Machine-learning estimates for real and hypothetical materials.

ZrRe3N6 (P63/mcm), Re and Zr on each other's sites, charge: 0; ML-r2SCAN meta-GGA; formation energy of a close antisite pair 3.3 eV
tetragonal intermetallic CaCu2Al2 (I4/mmm), paired Cu-on-Al and Al-on-Cu antisites, charge: 0; ML-r2SCAN meta-GGA; formation energy of a close antisite pair 0.4 eV
orthorhombic magnesium carbodiimide (Pmmn), paired Mg-on-C and C-on-Mg antisites, charge: 0; ML-r2SCAN meta-GGA; formation energy of a close antisite pair 4.8 eV
Zn5InP (P4/mmm), In and Zn on each other's sites, charge: 0; ML-r2SCAN meta-GGA; formation energy of a close antisite pair 0.2 eV
orthorhombic CaMgIn2O5 (calcium magnesium indium oxide) (Pbam), paired Ca-on-In and In-on-Ca antisites, charge: 0; ML-r2SCAN meta-GGA; formation energy of a close antisite pair 0.9 eV
Ga4TiO8 (C2/m), Ga and Ti on each other's sites, charge: 0; ML-r2SCAN meta-GGA; formation energy of a close antisite pair 0.2 eV
rhombohedral Bi3Te2Pd3 (R3m), paired Bi-on-Pd and Pd-on-Bi antisites, charge: 0; ML-r2SCAN meta-GGA; formation energy of a close antisite pair 1.3 eV
orthorhombic ordered Sr0.5Ca0.5Lu2O4 (Pbcm), paired Sr-on-Lu and Lu-on-Sr antisites, charge: 0; ML-r2SCAN meta-GGA; formation energy of a close antisite pair 1.2 eV
orthorhombic intermetallic Au2Al (Pnma), paired Al-on-Au and Au-on-Al antisites, charge: 0; ML-r2SCAN meta-GGA; formation energy of a close antisite pair 1.0 eV
orthorhombic intermetallic ScVMn (Cmcm), paired Sc-on-V and V-on-Sc antisites, charge: 0; ML-r2SCAN meta-GGA; formation energy of a close antisite pair 0.9 eV
rhombohedral intermetallic MgRh3In3 (R-3m), paired In-on-Rh and Rh-on-In antisites, charge: 0; ML-r2SCAN meta-GGA; formation energy of a close antisite pair 2.0 eV
hexagonal Mg3Zr18Cr3C8 (magnesium zirconium chromium carbide) (P-6m2), paired Cr-on-Mg and Mg-on-Cr antisites, charge: 0; ML-r2SCAN meta-GGA; formation energy of a close antisite pair 0.8 eV
CoAu12 (Im-3), Au and Co on each other's sites, charge: 0; ML-r2SCAN meta-GGA; formation energy of a close antisite pair 0.1 eV
orthorhombic GdNbB4 (gadolinium niobium boride) (Pbam), paired Gd-on-Nb and Nb-on-Gd antisites, charge: 0; ML-r2SCAN meta-GGA; formation energy of a close antisite pair 3.5 eV
tetragonal intermetallic NbPd9Sn2 (P4/mmm), paired Pd-on-Sn and Sn-on-Pd antisites, charge: 0; ML-r2SCAN meta-GGA; formation energy of a close antisite pair 1.1 eV
cubic ordered InP0.75As0.25 (P-43m), paired As-on-P and P-on-As antisites, charge: 0; ML-r2SCAN+rVV10; formation energy of a close antisite pair -0.1 eV
tetragonal Ac5Te4 (actinium telluride) (I4/m), paired Te-on-Ac and Ac-on-Te antisites, charge: 0; ML-r2SCAN meta-GGA; formation energy of a close antisite pair 3.8 eV
MgSiN2 (Pna21), Mg and Si on each other's sites, charge: 0; ML-r2SCAN meta-GGA; formation energy of a close antisite pair 3.1 eV
orthorhombic CeNb3O9 (cerium niobium oxide) (Pnma), paired Ce-on-Nb and Nb-on-Ce antisites, charge: 0; ML-r2SCAN meta-GGA; formation energy of a close antisite pair 2.2 eV
rhombohedral Ga2Sb7AsSe4O12 (R3), paired As-on-Sb and Sb-on-As antisites, charge: 0; ML-r2SCAN+rVV10; formation energy of a close antisite pair 0.1 eV
B32 LiGa, paired Li-on-Ga and Ga-on-Li antisites, charge: 0; ML-r2SCAN meta-GGA; formation energy of a close antisite pair 1.2 eV
hexagonal intermetallic Rh3Sn (P63/mmc), paired Rh-on-Sn and Sn-on-Rh antisites, charge: 0; ML-r2SCAN meta-GGA; formation energy of a close antisite pair 1.5 eV
tetragonal Na2BaSiO4 (I-42m), paired Na-on-Si and Si-on-Na antisites, charge: 0; ML-r2SCAN meta-GGA; formation energy of a close antisite pair 4.3 eV
tetragonal intermetallic Ga10Ni7Pt6 (I4/mcm), paired Pt-on-Ga and Ga-on-Pt antisites, charge: 0; ML-r2SCAN meta-GGA; formation energy of a close antisite pair 0.8 eV